VNi2Ge in Amm2 was studied in ML-r²SCAN, where its intensity reflection coefficient at 650 nm equals 57.2 %.
Within ML-r²SCAN, Ba2CaTa2O5N2 in I4/mmm is found to have a V/N of 14.4 Å³ per atom.
C7H6Cl2N2Se in P-1 was studied in ML-r2SCAN+rVV10, where its modulus of elasticity equals 15.7 GPa.
triclinic CaLi$_{2}$PuCl$_{8}$ in P$\bar{1}$, triclinic was studied in ML-r2SCAN+rVV10, where its valence-band density-of-states effective mass equals 4.6 m0.
Within ML-r²SCAN, monoclinic ordered Mg$_{0.5}$Zn$_{1.5}$Pd in C2/m, monoclinic is found to have a Poisson's ratio ν of 0.365.
Within ML-r2SCAN+rVV10, Pnma HfSi (001) deposited on P6$_{3}$/mmc Al$_{5}$C$_{3}$N (0001) is found to have a dipole-induced potential shift at the interface of 0.68 eV.
Within ML-r2SCAN+rVV10, cubic Cs$_{3}$NbTe$_{4}$ in I$\bar{4}$3m, cubic is found to have an electron DOS mass m$_{de}$ of 1.53 m0.
trigonal MgFeTa$_{4}$O$_{12}$ in P312, trigonal was studied in ML-r2SCAN+U shifted to the HSE06 gap, where its linear absorption coefficient (direct transitions, 589 nm) equals 0.0 per μm.